Properties predicted by machine learning for materials that may not exist:

Calculations on orthorhombic InCa<sub>2</sub>SbTe<sub>5</sub> (space group Cmc2<sub>1</sub>) with ML-r2SCAN+rVV10 yield an electron effective mass m* of 0.28 m0.

With ML-r²SCAN, we obtain for Mg4Al2Hg2Te9 (space group P1) an electron effective mass m* of 0.253 m0.

With ML-r²SCAN, we obtain for tetragonal PdLiKF<sub>5</sub> (space group P4mm) an electron effective mass m* of 1.71 m0.

With ML-r2SCAN+rVV10, we obtain for monoclinic NpLiCl<sub>6</sub> (space group C2/m) an electron effective mass m* of 9.0 m0.

With ML-r2SCAN+rVV10, we obtain for cesium lithium scandium iodide (Cs2LiScI6) (space group P-3m1) an electron effective mass m* of 2.75 m0.

Calculations on monoclinic GaMg<sub>2</sub>AgTe<sub>2</sub>S<sub>2</sub> (space group Cm) with ML-r2SCAN+rVV10 yield an electron effective mass m* of 0.194 m0.

Calculations on hexagonal AgFrHF<sub>4</sub> (space group P6<sub>3</sub>/mcm) with ML-r²SCAN yield an electron effective mass m* of 4.3 m0.

With ML-r²SCAN, we obtain for Ta2ZnSi2Sn2PdO13 (space group P-421m) an electron effective mass m* of 3.9 m0.